At the ML-r2SCAN+rVV10 with HSE06 band edges level, CoAl(110) on LaOCl(001) (matlockite structure) shows an electron injection barrier of 2.0 eV.
At the ML-r2SCAN+rVV10 with HSE06 band edges level, W(110) on ZnO(10−10) (wurtzite structure) shows an electron injection barrier of -0.2 eV.
According to ML-r2SCAN+rVV10 with HSE06 band edges, the cobalt(0001)/orthorhombic perovskite-structured sodium tantalate (120) interface has an electron injection barrier of 0.3 eV.
At the ML-r2SCAN+rVV10 with HSE06 band edges level, the tungsten(110)/gallium oxide (010) (β-gallia type) interface shows an electron injection barrier of 0.6 eV.
According to ML-r2SCAN+rVV10 with HSE06 band edges, the CuPd(110)/Zr-terminated orthorhombic perovskite-structured calcium zirconate (010) interface has an electron injection barrier of 2.7 eV.
According to ML-r2SCAN+rVV10 with HSE06 band edges, the indium(101)/orthorhombic perovskite-structured lanthanum indate (001) interface has an electron injection barrier of 1.4 eV.
At the ML-r2SCAN+rVV10 with HSE06 band edges level, the Pt$_{3}$Sn(111)/hafnium oxide (−111) (baddeleyite type) interface shows an electron injection barrier of 2.5 eV.
According to ML-r2SCAN+rVV10 with HSE06 band edges, the lithium(110)/fluorite-structured calcium fluoride (110) interface has an electron injection barrier of 1.9 eV.
According to ML-r2SCAN+rVV10 with HSE06 band edges, the zirconium(0001)/wurtzite-structured zinc oxide (10−10) interface has an electron injection barrier of -0.3 eV.
According to ML-r2SCAN+rVV10 with HSE06 band edges, the CuAu(101)/Sr-terminated orthorhombic perovskite-structured strontium hafnate (101) interface has an electron injection barrier of 3.0 eV.
At the ML-r2SCAN+rVV10 with HSE06 band edges level, the AgMg(110)/scheelite-structured YLF(112) interface shows an electron injection barrier of 3.0 eV.
According to ML-r2SCAN+rVV10 with HSE06 band edges, the CuZn(110)/rock salt-structured sodium chloride (001) interface has an electron injection barrier of 3.4 eV.
According to ML-r2SCAN+rVV10 with HSE06 band edges, the zirconium(0001)/rock salt-structured sodium fluoride (110) interface has an electron injection barrier of 1.7 eV.
At the ML-r2SCAN+rVV10 with HSE06 band edges level, the ruthenium aluminide (110)/germanium dioxide (0001) (quartz type) interface shows an electron injection barrier of 0.5 eV.
At the ML-r2SCAN+rVV10 with HSE06 band edges level, the copper(111)/X2 oxyorthosilicate-structured yttrium orthosilicate (−111) interface shows an electron injection barrier of 3.0 eV.
According to ML-r2SCAN+rVV10 with HSE06 band edges, the cobalt(0001)/titanium dioxide (001) (brookite type) interface has an electron injection barrier of 0.6 eV.
According to ML-r2SCAN+rVV10 with HSE06 band edges, Pt(001) on LiGaO2(100) (β-NaFeO2 structure) has an electron injection barrier of 2.2 eV.
At the ML-r2SCAN+rVV10 with HSE06 band edges level, Ir(001) on SrO-ended SrTiO3(001) (cubic perovskite structure) shows an electron injection barrier of 1.0 eV.
According to ML-r2SCAN+rVV10 with HSE06 band edges, the sodium(110)/rutile-structured tin dioxide (100) interface has an electron injection barrier of -0.7 eV.
According to ML-r2SCAN+rVV10 with HSE06 band edges, the barium(110)/antifluorite-structured sodium oxide (111) interface has an electron injection barrier of 0.7 eV.
According to ML-r2SCAN+rVV10 with HSE06 band edges, the antimony(0001)/β-YF3-structured yttrium fluoride (010) interface has an electron injection barrier of 4.0 eV.
At the ML-r2SCAN+rVV10 with HSE06 band edges level, the rhodium(001)/matlockite-structured lanthanum oxybromide (001) interface shows an electron injection barrier of 1.7 eV.
According to ML-r2SCAN+rVV10 with HSE06 band edges, the molybdenum(110)/orthorhombic perovskite-structured strontium stannate (001) interface has an electron injection barrier of -0.2 eV.
At the ML-r2SCAN+rVV10 with HSE06 band edges level, the cobalt aluminide (110)/titanium dioxide (100) (rutile type) interface shows an electron injection barrier of 0.3 eV.
At the ML-r2SCAN+rVV10 with HSE06 band edges level, the rhenium(0001)/zircon-structured hafnium silicate (100) interface shows an electron injection barrier of 2.7 eV.
At the ML-r2SCAN+rVV10 with HSE06 band edges level, the AgMg(110)/zinc blende-structured boron arsenide (110) interface shows an electron injection barrier of 1.5 eV.
At the ML-r2SCAN+rVV10 with HSE06 band edges level, the cadmium(0001)/olivine-structured beryllium aluminate (101) interface shows an electron injection barrier of 4.3 eV.
At the ML-r2SCAN+rVV10 with HSE06 band edges level, the nickel(111)/rhombohedral perovskite-structured lanthanum aluminate (10−14) interface shows an electron injection barrier of 1.7 eV.
According to ML-r2SCAN+rVV10 with HSE06 band edges, the palladium(001)/TiO2-terminated cubic perovskite-structured barium titanate (001) interface has an electron injection barrier of 0.5 eV.
According to ML-r2SCAN+rVV10 with HSE06 band edges, La(111) on Al-ended LiAlO2(101) (γ-LiAlO2 structure) has an electron injection barrier of 2.1 eV.
According to ML-r2SCAN+rVV10 with HSE06 band edges, the chromium(110)/scheelite-structured barium tungstate (101) interface has an electron injection barrier of 1.4 eV.
At the ML-r2SCAN+rVV10 with HSE06 band edges level, Ag(111) on TeO2(100) (paratellurite structure) shows an electron injection barrier of 1.6 eV.